In place of calculations or measurements, all entries below give a machine-learned model's estimate of what the named method would yield. Some random noise has been added.

Density functional theory with ML-estimated r2SCAN puts the impurity-modified work of separation for Ca(111) on B-ended CuAl2-type W2B(001) with 11.4 atoms/nm² of O between them (remark: not checked against measurements) at 0.0 J/m².
ML-estimated r2SCAN+rVV10 predicts the relaxed work of separation (impurity left on the energetically preferred surface) for the Ag(111)/HfSi(111) (FeB structure) boundary decorated with 1/2 ML of C (remark: this method has passed no lab check, and failed one on pairs that react) to be 1.8 J/m².
Note that the ML-estimated r2SCAN interfacial work of separation (both surfaces relaxed, impurity retained by the one that binds it more strongly) for a layer of TiN(001) on a substrate of Al-ended 211 MAX-type Ti2AlC(0001) with 7.2 H atoms per square nanometre sandwiched between them (remark: not checked against measurements) is 0.75 J/m2.
Checked the ML-estimated r2SCAN+rVV10 relaxed work of adhesion for an interface holding Ti at a dose of 4.0e14 cm^-2 between Nb(110) and NbB(111) (CrB structure) (remark: this method has passed no lab check, and failed one on pairs that react) and got 3.64 J/m2.
If you need the relaxed adhesion energy (work per area to split the interface, minimized over which surface keeps the impurity) for the W(110)/TiN(001) (rock salt structure) stack with Ti at 12.1 atoms per nm² between the layers (remark: not checked against measurements), ML-estimated r2SCAN gives 2.6 J/m2.
The ML-estimated r2SCAN+rVV10 prediction for the relaxed film-substrate work of separation of a film of Pt(111) on La-ended X1 oxyorthosilicate-type La2SiO5(010) with 4.8 atoms/nm² of Cl at the interface (remark: this method failed a lab check: a work of adhesion's change between two substrates) is about 0.82 J/m2.
Within ML-estimated r2SCAN+rVV10, the work of separation after relaxation for the interface between Pd(111) and HfO2(110) (polar orthorhombic hafnia structure) containing 8.2 atoms of Cl per square nanometre (remark: this method failed a lab check: a work of adhesion's change between two substrates) comes to about 0.81 J/m2.
We report the ML-estimated r2SCAN+rVV10 interfacial work of separation (both surfaces relaxed, impurity retained by the one that binds it more strongly) for the Pd(111)/HfO2(101) (tetragonal zirconia structure) boundary decorated with F impurities at 1.1e15 cm⁻² (remark: this method failed a lab check: a work of adhesion's change between two substrates) as 1.95 J/m2.
The film-substrate work of separation (including relaxation, with the impurity remaining on the surface where it is more stable) that ML-estimated r2SCAN assigns to a layer of Ca(111) on a substrate of TaN-ended Ta2N(-12-11) (ε-Fe2N structure) with 8.8e14 B atoms per square centimetre sandwiched between them (remark: not checked against measurements) is about 2.60 J/m².
We report the ML-estimated r2SCAN interfacial work of separation for Sn(100) on PtSi(111) (MnP structure) with 4.5e14 atoms/cm² of Cl where the two meet (remark: not checked against measurements) as about 0.50 J/m2.
If ML-estimated r2SCAN+rVV10 is used for caesium chloride-type RuSi(110) coated with Os(0001), with O at 1/3 monolayer coverage at the boundary (remark: this method has passed no lab check, and failed one on pairs that react), the resulting relaxed separation energy per unit area is 2.7 J/m².
In ML-estimated r2SCAN+rVV10, the relaxed work of separation (cost per unit area of detaching the film, with the impurity on the more favourable face) associated with the Fe(110)-on-Hf-ended SrHfO3(010) (orthorhombic perovskite structure) interface carrying H at 6.0 atoms per nm² (remark: this method failed a lab check: a work of adhesion's change between two substrates) is 1.16 J/m2.
ML-estimated r2SCAN+rVV10 | rock salt-type VC(001) coated with In(101), with F at a dose of 1.4e15 cm^-2 at the boundary (remark: this method has passed no lab check, and failed one on pairs that react) | relaxed work of separation | 1.24 J/m²
Entry for the Cr(110)-on-Pb-ended PbTiO3(100) (tetragonal perovskite structure) interface carrying F impurities at 8.2e14 cm⁻² (remark: not checked against measurements): ML-estimated r2SCAN relaxed adhesion energy (work per area to split the interface, minimized over which surface keeps the impurity) = 0.63 J/m².
Question: For Ti(0001) on BaO-ended cubic perovskite-type BaZrO3(001) with 13.6 Cl atoms per square nanometre between them (remark: this method failed a lab check: a work of adhesion's change between two substrates), what is the film-substrate work of separation (including relaxation, with the impurity remaining on the surface where it is more stable) in ML-estimated r2SCAN+rVV10? Answer: 0.6 J/m2.
